Compound  Symmetry  Case  Method  Remark  Result
Mg (0001) coating on CdF$_2$ (110) (fluorite structure)  -  -  ML-r²SCAN+rVV10  this method failed a lab check  interfacial cleavage energy 1.82 J/m^2
triclinic Ti$_3$Ac$_4$Ca$_3$O$_{18}$  P1  V$_{\mathrm{Ti}}$ migration, ion charge: 3, path: the easiest  ML-HSE06 on a learned potential's paths  -  E$_m$ 2.32 eV
Os (0001) coating on PtSi (111) (MnP structure)  -  -  ML-r²SCAN+rVV10  this method failed a lab check  interfacial cleavage energy 3.74 J/m^2
La2BiTaO7  C2221  -  ML-r2SCAN  -  ε(0) 43.7
CdCl$_2$ (0001)/SiC (110) [F$\bar{4}$3m] interface  -  -  ML-r²SCAN+rVV10  this method failed a lab check  work of separation (WoS) 0.26 J/m^2
bilayer ScBr3  -  -  ML-r²SCAN+rVV10  this method failed a lab check  reversible work of separation per unit interface area 0.179 J/m^2
non-crystalline SiYTiO$_x$N$_y$ (Si:Y:Ti = 77:20:3, O:N = 88:12)  -  -  an ML model of a learned potential  -  ρ 2.94 g/cm3
ScAlO3  R3c  (11-20) surface  ML-r2SCAN  -  IP 6.91 eV
rhombohedral CrGaTe$_3$  R3  -  ML-r²SCAN+rVV10  -  plasma frequency 0.53 eV
Cd$_2$SeTe (001)/LaRh$_3$ interface  -  -  ML-r²SCAN with HSE06 band edges  this method failed a lab check  n-type Schottky barrier -0.32 eV
triclinic ordered Ge$_{0.3125}$Si$_{0.6875}$  P1  Sb replacing Ge  ML-HSE06  further charges may be stable  (+/0) thermodynamic transition level above the valence band edge 1.05 eV
MgSb2O6  P-1  -  ML-HSE06  -  formation energy -1.70 eV atom⁻¹
La2MgGa4In3  P-4m2  -  ML-r2SCAN  -  modulus of rigidity (G) 25.7 GPa
Sb(0001) on Ti-ended Ti5Si3(0001) (Mn5Si3 structure)  -  -  ML-r²SCAN+rVV10  this method failed a lab check  interfacial cleavage energy 1.94 J/m^2
AlN (10$\bar{1}$0) on RbYS$_2$ (10$\bar{1}$1)  -  -  ML-r²SCAN+rVV10 with HSE06 band edges  -  VBM of the film relative to the substrate -0.48 eV
cubic Ga$_3$HgAgSb$_4$  P$\bar{4}$3m  (110)-oriented surface  ML-r²SCAN+rVV10  -  surface energy per unit area 0.54 J/m^2
tetragonal Ti$_3$Ba$_4$O$_{10}$  I4/mmm  (100)-oriented surface, from the bulk band edges  ML-HSE06  -  IP 5.39 eV
rhombohedral Ag$_3$BiSe$_3$  R$\bar{3}$  -  ML-r²SCAN+rVV10  -  B$_0$ 43.5 GPa
junction between GaAs and Al$_{0.125}$Ga$_{0.875}$As$_{0.4375}$P$_{0.5625}$ (substrate: Si$_{0.5}$Ge$_{0.5}$(001))  -  -  ML-HSE06 + SOC  this method failed a lab check  CBM of the second layer relative to the first layer 0.18 eV
orthorhombic Au$_6$Ba$_5$Sr  Cmmm  -  ML-r2SCAN  -  predicted E$_{gap}$ 0.00 eV
tetragonal CdCuI$_4$  I$\bar{4}$  -  ML-r²SCAN+U+rVV10  -  predicted E$_{gap}$ 0.30 eV
orthorhombic Er$_2$Na$_6$Ba$_3$H$_9$  F222  -  ML-r2SCAN  -  B$_0$ 19.3 GPa
largely disordered SrZr electrode on a-ZrO$_2$  -  -  ML-r2SCAN  a learned potential made the glass  work of separation with slabs frozen at the interface geometry 3.89 J/m^2
Pm-3m VIr3(111) on Fm-3m ZrO2(111)  -  -  ML-r²SCAN+rVV10  this method failed a lab check  work of separation (WoS) 1.91 J/m^2